{"formula": "crystalline Nb3MoN4 gate on a-SiO2", "xc": "ML-r2SCAN", "remark": "a learned potential made the glass; this method failed a lab check", "eWF [eV]": 3.76}
{"formula": "tetragonal Ta4BaO6", "sg": "P4/mmm, tetragonal", "xc": "ML-HSE06", "predicted bandgap energy [eV]": 0.00}